# A fitted model's guesses for known or invented materials (not simulated directly)

With ML-DFT (r2SCAN), we obtain for a neutral O-site vacancy (VO) in tetragonal potassium tantalum oxide (KTa4O6) (P4/mmm) (oxygen-rich environment) a formation energy of 5.86 eV. With ML-DFT (r2SCAN), we obtain for a neutral O-site vacancy (VO) in monoclinic Cs2Cu(SO4)2·6H2O (P2_1/c) (oxygen-rich environment) a formation energy of 2.29 eV. With ML-DFT (r2SCAN), we obtain for a neutral Se-site vacancy (VSe) in rhombohedral Sn2SeS (R3m) (selenium-rich environment) a formation energy of 2.26 eV. With ML-DFT (r2SCAN), we obtain for a neutral Ba-site vacancy (VBa) in orthorhombic barium platinum arsenide (Ba3Pt4As4) (Immm) (barium-rich environment) a formation energy of 4.04 eV. Calculations on a neutral Sc-site vacancy (VSc) in monoclinic Sc3SbTe2 (C2/c) (scandium-rich environment) with ML-r2SCAN+rVV10 yield a formation energy of 0.67 eV. With ML-DFT (r2SCAN), we obtain for a neutral Ti-site vacancy (VTi) in ferrous pseudobrookite (FeTi2O5) (titanium-rich environment) a formation energy of 6.62 eV. Calculations on a neutral Ga-site vacancy (VGa) in tetragonal La-Au-Ga-Bi compound La2Au4Ga3Bi (P-4m2) (gallium-rich environment) with ML-DFT (r2SCAN) yield a formation energy of 0.98 eV. With ML-DFT (r2SCAN), we obtain for a neutral O-site vacancy (VO) in monoclinic thallium gallium zirconium oxide (TlGa6Zr7O21) (P2/m) (oxygen-rich environment) a formation energy of 4.33 eV. With ML-r2SCAN+rVV10, we obtain for a neutral O-site vacancy (VO) in tetragonal copper zinc oxide (Cu2Zn2O3) (P4_2/nmc) (oxygen-rich environment) a formation energy of 3.38 eV. With ML-DFT (r2SCAN), we obtain for a neutral Ti vacancy in TiHf6Te8 (R-3) (Ti-rich) a formation energy of 0.49 eV. Calculations on a neutral Mg-site vacancy (VMg) in rhombohedral MgAlAsSe (R3m) (magnesium-rich environment) with ML-DFT (r2SCAN) yield a formation energy of 4.57 eV. With ML-DFT (r2SCAN), we obtain for a neutral O-site vacancy (VO) in monoclinic strontium nickel oxide (SrNi2O4) (P2_1/m) (oxygen-rich environment) a formation energy of 1.82 eV. Calculations on a neutral Ba-site vacancy (VBa) in hexagonal Ba-Sn compound BaSn2 (P6/mmm) (barium-rich environment) with ML-DFT (r2SCAN) yield a formation energy of 2.89 eV. Calculations on a neutral Ge-site vacancy (VGe) in cubic thulium iridium germanide (Tm4Ir7Ge6) (Im-3m) (germanium-rich environment) with ML-DFT (r2SCAN) yield a formation energy of 2.96 eV. With ML-DFT (r2SCAN), we obtain for a neutral Cu-site vacancy (VCu) in triclinic CuSc2S4O16 (P-1) (copper-rich environment) a formation energy of 4.45 eV. Calculations on a neutral In-site vacancy (VIn) in orthorhombic Hf-In compound HfIn (Cmcm) (indium-rich environment) with ML-DFT (r2SCAN) yield a formation energy of 2.02 eV.